Estimates from a network trained on simulations for real and hypothetical materials (not simulated directly):

1. Ag6Cd3As4Se9O3 (R3): ML-r2SCAN cohesive energy per atom 2.89 eV per atom
2. rubidium lead magnesium bromide (Rb2PbMgBr6) (P21/c): ML-r²SCAN+rVV10 cohesive energy per atom 3.16 eV per atom
3. Zr2InCu2O2 (P-3m1): ML-r2SCAN cohesive energy per atom 5.49 eV per atom
4. tungsten vanadium nitride (WV2N) (Cmcm): ML-r2SCAN cohesive energy per atom 6.16 eV per atom
5. aluminum tin oxide (Al8SnO14) (C2/m): ML-r2SCAN cohesive energy per atom 6.18 eV per atom
6. magnesium gallium oxide (Mg6GaO8) (Fm-3m): ML-r2SCAN cohesive energy per atom 5.02 eV per atom
7. RhNi4Cu intermetallic (F-43m): ML-r2SCAN cohesive energy per atom 4.57 eV per atom
8. Na2Cd(SO4)2 (C2/c): ML-r2SCAN cohesive energy per atom 4.24 eV per atom
9. NaLiV2Hg2O8 (P-1): ML-r2SCAN cohesive energy per atom 4.45 eV per atom
10. Mg3TeO6 (R-3): ML-r2SCAN cohesive energy per atom 4.73 eV per atom
11. CuAlTeS (I212121): ML-r²SCAN+rVV10 cohesive energy per atom 3.96 eV per atom
12. cesium titanium telluride (Cs2TiTe3) (Cmcm): ML-r²SCAN+rVV10 cohesive energy per atom 3.50 eV per atom